| formula | functional | remark | result |
|---|---|---|---|
| amorphous Ho2Si2O7 on GaN | ML-r²SCAN with hybrid band edges | a learned potential made the glass; this method failed a lab check; 4f levels left out | conduction band discontinuity (Ho2Si2O7 relative to GaN) 2.79 eV |
| a-Ga2Zr2O7/1L WS2 | ML-r²SCAN with hybrid band edges | a learned potential made the glass; this method failed a lab check | conduction band discontinuity (Ga2Zr2O7 relative to WS2) 1.09 eV |
| a-TmLaO3/4H-SiC | ML-r²SCAN with hybrid band edges | a learned potential made the glass; this method failed a lab check; 4f levels left out | conduction band discontinuity (TmLaO3 relative to 4H-SiC) 0.07 eV |
| a-Ta0.6Zr0.4O2.3/Si | ML-r²SCAN with hybrid band edges | a learned potential made the glass; this method failed a lab check | conduction band discontinuity (Ta0.6Zr0.4O2.3 relative to Si) 0.78 eV |
| a-LaTaO4/Si | ML-r²SCAN with hybrid band edges | a learned potential made the glass; this method failed a lab check | conduction band discontinuity (LaTaO4 relative to Si) 1.46 eV |
| a-Al0.8Ga0.2O1.29N0.14/1L MoS2 | ML-r²SCAN with hybrid band edges | a learned potential made the glass; this method failed a lab check | conduction band discontinuity (Al0.8Ga0.2O1.29N0.14 relative to MoS2) 1.57 eV |
| a-Mg0.7La0.3O1.15/Ge | ML-r²SCAN with hybrid band edges | a learned potential made the glass; this method failed a lab check | conduction band discontinuity (Mg0.7La0.3O1.15 relative to Ge) 2.64 eV |
| a-Ca2Nb2O7/1L MoSe2 | ML-r²SCAN with hybrid band edges | a learned potential made the glass; this method failed a lab check | conduction band discontinuity (Ca2Nb2O7 relative to MoSe2) 1.70 eV |